Estimates for ideal, clean interfaces

Within ML-predicted r2SCAN+rVV10, P4/mbm Hf3Ge2(110) on P63/mmc Ho(10-10) is found to have a work of separation W_sep of 3.3 J/m². Within ML-predicted r2SCAN+rVV10, the tetragonal Ni3P (110)/cubic KCl (110) interface (remark: this method failed a lab check: work of separation) is found to have a work of separation W_sep of 0.5 J/m². the hexagonal LiO (10-12)/orthorhombic Na2PtO2 (010) interface was studied in ML-predicted r2SCAN+rVV10, where its work of separation W_sep equals 1.5 J/m². the cubic V3Sn (100)/HfO2 (001) (Pbca) interface was studied in ML-predicted r2SCAN+rVV10 (remark: this method failed a lab check: work of separation), where its work of separation W_sep equals 2.7 J/m². Within ML-predicted r2SCAN+rVV10, the cubic LaRu2 (111)/L12 HfIr3 (111) interface is found to have a work of separation W_sep of 3.9 J/m². Within ML-predicted r2SCAN+rVV10, the L12 Ni3Si (111)/trigonal PtS2 (0001) interface (remark: this method failed a lab check: work of separation) is found to have a work of separation W_sep of 1.3 J/m². the β-W (100)/SiO2 (110) (I-42d) interface was studied in ML-predicted r2SCAN+rVV10 (remark: this method failed a lab check: work of separation), where its work of separation W_sep equals 3 J/m². Within ML-predicted r2SCAN+rVV10, the tetragonal Ti2N (110)/cubic NdSe (100) interface is found to have a work of separation W_sep of 2.1 J/m². the cubic MgAu (100)/hexagonal GaS (0001) interface was studied in ML-predicted r2SCAN+rVV10 (remark: this method failed a lab check: work of separation), where its work of separation W_sep equals 0.7 J/m². Within ML-predicted r2SCAN+rVV10, Fm-3m PtIn2(111) on Pm-3m ThRh3(111) is found to have a work of separation W_sep of 2.4 J/m². Within ML-predicted r2SCAN+rVV10, the bcc Ta (110)/monoclinic Ga2O3 (100) interface (remark: this method failed a lab check: work of separation) is found to have a work of separation W_sep of 2.1 J/m². I41/amd Mo2N(001) on Fm-3m LiF(100) was studied in ML-predicted r2SCAN+rVV10 (remark: this method failed a lab check: work of separation), where its work of separation W_sep equals 0.7 J/m². the CsCl-type YbPd (110)/fcc Cu (100) interface was studied in ML-predicted r2SCAN+rVV10, where its work of separation W_sep equals 2.6 J/m². Within ML-predicted r2SCAN+rVV10, the tetragonal PtS (100)/rhombohedral Sr2NI (0001) interface is found to have a work of separation W_sep of 0.5 J/m². Within ML-predicted r2SCAN+rVV10, the antifluorite Rh2P (110)/rhombohedral NaScO2 (10-14) interface (remark: this method failed a lab check: work of separation) is found to have a work of separation W_sep of 0.6 J/m². Within ML-predicted r2SCAN+rVV10, the hexagonal NbSe2 (0001)/rhombohedral Sr2NI (0001) interface (remark: this method failed a lab check: work of separation) is found to have a work of separation W_sep of 0.2 J/m². the tetragonal MgH2 (110)/rhombohedral Ba2BiSbO6 (01-12) interface was studied in ML-predicted r2SCAN+rVV10, where its work of separation W_sep equals 1 J/m². Within ML-predicted r2SCAN+rVV10, P6222 NbSi2(10-11) on R-3m Bi(01-12) is found to have a work of separation W_sep of 1.4 J/m². the cubic ScPt3 (100)/tetragonal LaCuOS (102) interface was studied in ML-predicted r2SCAN+rVV10 (remark: this method failed a lab check: work of separation), where its work of separation W_sep equals 1.8 J/m². Al3Sc (111) on O-terminated delafossite-type PtCoO2 (0001) was studied in ML-predicted r2SCAN+rVV10 (remark: this method has passed no lab check, and failed one on pairs that react), where its work of separation W_sep equals 4.3 J/m². Within ML-predicted r2SCAN+rVV10, Pm-3m TmTl(100) on Fm-3m ScSe(100) is found to have a work of separation W_sep of 1.8 J/m². Within ML-predicted r2SCAN+rVV10, the hexagonal NbB2 (10-11)/antiperovskite Ti3InN (110) interface is found to have a work of separation W_sep of 4.5 J/m². the cubic TiN (100)/orthorhombic OsP2 (001) interface was studied in ML-predicted r2SCAN+rVV10 (remark: this method failed a lab check: work of separation), where its work of separation W_sep equals 1.9 J/m². Within ML-predicted r2SCAN+rVV10, the tetragonal MoO2 (100)/C15 ScNi2 (111) interface is found to have a work of separation W_sep of 3.2 J/m². Within ML-predicted r2SCAN+rVV10, the rhombohedral NaYS2 (0001)/cubic Li2S (111) interface is found to have a work of separation W_sep of 0.7 J/m². P63/mmc Tc(0001) on P63mc PbI2(0001) was studied in ML-predicted r2SCAN+rVV10 (remark: this method failed a lab check: work of separation), where its work of separation W_sep equals 0.5 J/m². the CsCl-type HoHg (100)/hexagonal AlN (11-20) interface was studied in ML-predicted r2SCAN+rVV10 (remark: this method failed a lab check: work of separation), where its work of separation W_sep equals 2.8 J/m². Fm-3m Ir2P(100) on Fd-3m Si(110) was studied in ML-predicted r2SCAN+rVV10 (remark: this method failed a lab check: work of separation), where its work of separation W_sep equals 5.8 J/m². Within ML-predicted r2SCAN+rVV10, I4/mcm Hf2Si(001) on P4/nmm LaOCl(001) (remark: this method failed a lab check: work of separation) is found to have a work of separation W_sep of 0.9 J/m². the rhombohedral Bi2Te3 (0001)/TiO2 (100) (P4_2/mnm) interface was studied in ML-predicted r2SCAN+rVV10, where its work of separation W_sep equals 0.2 J/m². Within ML-predicted r2SCAN+rVV10, the rhombohedral Sb2Te3 (0001)/rhombohedral CdCN2 (01-12) interface is found to have a work of separation W_sep of 0.4 J/m². Within ML-predicted r2SCAN+rVV10, the cubic YZn (100)/orthorhombic Y3TaO7 (100) interface (remark: this method failed a lab check: work of separation) is found to have a work of separation W_sep of 1.6 J/m².